These calculated values have been blurred a little, so none is exact

Formula, System, Functional, Remark, Result
"Hf0.5Zr0.5O2 in hafnia's polar orthorhombic form, with Hf and Zr in alternate (001) planes", complex of one Al atom in place of a host Hf atom and Al on the Hf sublattice at nearest-neighbour separation, approximate HSE06, the host may rearrange around Al_Hf–Al_Hf(0); the host may rearrange around Al_Hf(+1), equilibrium binding energy at the host's own trapped hole's level 0.75 eV
monoclinic HfO2, Al on Hf's site next to In on Hf's site, approximate HSE06, the host may rearrange around Al_Hf–In_Hf(0), binding energy (positive if they attract) (between neutral defects) 1.54 eV